A fitted model's guesses for real and hypothetical materials

| Compound | Theory | Remark | n-type Schottky barrier [eV] |
|---|---|---|---|
| NaInS2(10-14) (R-3m) with a Cu15Si4(110) (I-43d) overlayer | ML-r²SCAN+rVV10 with HSE06 band edges | this method failed a lab check | 0.46 |
| CaTiO3(010) (Pnma) with a MoSi2(110) (I4/mmm) overlayer | ML-r²SCAN+rVV10 with HSE06 band edges | this method failed a lab check | 0.48 |
| HfZrO4(101) (P-1) [baddeleyite (-101)] with a NiS(10-11) (R3m) overlayer | ML-r²SCAN+rVV10 with HSE06 band edges | this method failed a lab check | 2.44 |
| ZnO(11-20) (P6_3mc) with a PdHg(101) (P4/mmm) overlayer | ML-r²SCAN+rVV10 with HSE06 band edges | this method failed a lab check | 0.42 |